Approximate values: calculated results with some random noise added.

Entry for a TiN(100) contact to 1L-MoSSe (S side down): approximate r2SCAN+rVV10 unrelaxed interfacial cleavage energy = about 0.6 J m-2.
For a F–vacancy defect pair (F_O–V_In) in bixbyite diindium trioxide, the approximate r2SCAN E_rel (lowest found at r = 4.03 Å, q = -2, zero at the nearest pair) is about 0.59 eV.
The table lists the approximate r2SCAN migration barrier ΔEm in all three dimensions (upper limit) for migration of the P interstitial in lanthanum sesquioxide (P-3m1, hexagonal, 5+ charge state) (remark: The lowest form's or the saddle's largest moves, in the smaller cell and then in HSE06, add up to over 0.8 Å, so HSE06's value is less sure) as 3.55 eV.
The approximate r2SCAN+rVV10 with HSE06 band edges result for the electron barrier height of a monoclinic CuAl(001)/orthorhombic Sb2Se3(100) stack (remark: this method failed a lab check: a barrier's change between two metals on one substrate) is about 0.28 eV.
Using approximate r2SCAN with HSE06 band edges, we find that the hole barrier height for YGa on 3C-SiC(001) (remark: this method failed its lab check) is 1.85 eV.
The approximate HSE06 result for the charge-state transition level (0/2−) under the CBM of a La–H defect pair (La_Zr–H_i) in hafnium zirconate (Pc, chemically ordered alloy) is about 1.73 eV.
For a Σ13(134) boundary in iridium with carbon occupying interstice 3 and with fluorine and nitrogen replacing the host atoms at the loose and tight sites respectively, we find the approximate r2SCAN (Ansatz, on a learned potential's structure, grain ang: 13, mesh ang: 32, relaxed ang: 9) E_seg per defect to be -1.52 eV.
If approximate r2SCAN+rVV10 with HSE06 band edges is used for 1L-LaOBr/1L-PtSeS (remark: this method failed a lab check: barrier for holes), the resulting valence band offset Ev(PtSeS) − Ev(LaOBr) is 0.9 eV.
The table lists the approximate r2SCAN with HSE06 band edges electron barrier height for MoAl5 on AlGaAs2(110) (remark: this method failed its lab check) as 0.39 eV.
For the change in the band offsets of InAs relative to GaSb for Al in place of Ga at the interface of InAs on GaSb(001) (0.66×10¹⁴ per cm²), the approximate r2SCAN value is about 0.00 eV.
At the approximate dielectric-dependent hybrid + spin-orbit coupling level, the valence band offset Ev(β-AlIn0.25Ga0.75O3) − Ev(β-Al0.25In0.25Ga1.5O3) for β-AlIn0.25Ga0.75O3/β-Al0.25In0.25Ga1.5O3 on β-Ga2O3(−201) (remark: this method failed a lab check: barrier for holes) is about -0.28 eV.
The energy barrier for migration along [0 1 0] for migration of the W interstitial in gallium sesquioxide (C2/m, β-phase, 6+ charge state) (remark: r2SCAN's barrier changed by +0.30 eV from the smaller supercell to the larger, so it may not be converged in the cell's size; The r2SCAN search in 90 sites also met a path whose top is at only about 1.7 eV), according to approximate HSE06, is about 2.2 eV.
In this work, the electron barrier height shift for the selenium impurity in a cavity of the amorphous Ti0.50Si0.50 overlayer at its contact with the silicon substrate (site 2, neighbouring 2 Ti and 6 Si, sample 1) at the approximate r2SCAN (VASP, relaxed, k points: 4) level is 0.2 eV.
In this work, the bulk-to-interface segregation energy ΔE_seg (In0.5Al0.5P bulk reference) for an interfacial Ge impurity occupying the Al, Ga or In site in the In0.5Al0.5P-on-In0.5Ga0.5P(001) heterostructure (sheet concentration of 1.55×10¹⁴ atoms/cm²) at the approximate HSE06 level is about -0.03 eV.
The barrier to migration along the (0 0 1) plane obtained with approximate r2SCAN for Zr migration by the interstitial mechanism in YOF (R-3m, rhombohedral, charge +4) (remark: In r2SCAN the search met a form with two or more host atoms on other elements' sites, 3.4 eV under the path's top; The lowest form's or the saddle's largest moves, in the smaller cell and then in HSE06, add up to over 0.8 Å, so HSE06's value is less sure) is about 3.74 eV.
Within the approximate r2SCAN approximation, the E_rel (lowest found at r = 4.03 Å, q = +3, zero at the nearest pair) for Ti on In's site next to a vacancy of O in bixbyite In2O3 (Ia-3) takes the value 0.27 eV.
The approximate HSE06 barrier to migration along the (0 0 1) plane for migration of the C interstitial in zinc monoxide (4+ charge state) is about 1.37 eV.
